# Machine-learning estimates for real and hypothetical materials (not calculations)

We ran ML-DFT-r2SCAN on Ba2Nb2O7 (I-42d) and found that its mean lattice thermal conductivity with one isotope of each element at 300 K by the Boltzmann equation in r2SCAN is 2.0 W/(m K).
When MnCr2PtF10 (P42/mnm) (at 300 K) is calculated with ML-r2SCAN+U, the isotopically pure lattice thermal conductivity is 5 W/(m K).
When ZnNH (zinc imide) (P4/nmm) (temperature: 300) is calculated with ML-r2SCAN+rVV10, the mean lattice thermal conductivity with one isotope of each element at 300 K by the Boltzmann equation in r2SCAN is 12 W/(m K).
We ran ML-DFT-r2SCAN on Ra8Si8Se21S3 (P21) and found that its mean lattice thermal conductivity with one isotope of each element at 300 K by the Boltzmann equation in r2SCAN is 0.4 W/(m K).
When SrGa2Se2S2 (Cccm) (at 300 K) is calculated with ML-r2SCAN+rVV10, the isotopically pure lattice thermal conductivity is 3.2 W/(m K).
We ran ML-DFT-r2SCAN on Ca6Ga6HfNb2O28Sn3 (P-1) and found that its mean lattice thermal conductivity with one isotope of each element at 300 K by the Boltzmann equation in r2SCAN is 2.9 W/(m K).
When Ca2Mo3O8 (P63mc) (at 300 K) is calculated with ML-r2SCAN+U, the isotopically pure lattice thermal conductivity is 6 W/(m K).
When CuTa2O6 (copper(II) tantalate) (Pbcn) (at 300 K) is calculated with ML-DFT-r2SCAN, the isotopically pure lattice thermal conductivity is 5 W/(m K).
When Mo3S6Sc (P6322) (temperature: 300) is calculated with ML-DFT-r2SCAN, the mean lattice thermal conductivity with one isotope of each element at 300 K by the Boltzmann equation in r2SCAN is 10 W/(m K).
We ran ML-DFT-r2SCAN on ClO3TeYb (Pnma) (at 300 K) and found that its isotopically pure lattice thermal conductivity is 1.8 W/(m K).
When BaN2Sn (R-3m) (at 300 K) is calculated with ML-DFT-r2SCAN, the isotopically pure lattice thermal conductivity is 4 W/(m K).
We ran ML-DFT-r2SCAN on AlF6KSn (P3m1) (at 300 K) and found that its isotopically pure lattice thermal conductivity is 1.1 W/(m K).
We ran ML-DFT-r2SCAN on Hf7La2O21SiSr2 (R-3) (at 300 K) and found that its isotopically pure lattice thermal conductivity is 4 W/(m K).
When Al6Bi4Te12Se3 (I41md) (at 300 K) is calculated with ML-r2SCAN+rVV10, the isotopically pure lattice thermal conductivity is 0.9 W/(m K).
We ran ML-DFT-r2SCAN on Cd3MgSe4 (I-42m) (at 300 K) and found that its isotopically pure lattice thermal conductivity is 5 W/(m K).
We ran ML-DFT-r2SCAN on Ca5N2S2 (C2/m) (at 300 K) and found that its isotopically pure lattice thermal conductivity is 4 W/(m K).